Estimates, from a fitted model

Datasheet — V₂SmBO₈
ML-estimated static permittivity ........ 13
Datasheet — SrTe₀.₁Se₂.₉
ML-estimated static permittivity ........ 17
Datasheet — Mg₀.₁₆Be₀.₈₄O
ML-estimated static permittivity ........ 4.9
Datasheet — Nb₆Mg₃Si₃Te₂Se₂₈
ML-estimated static permittivity ........ 5.3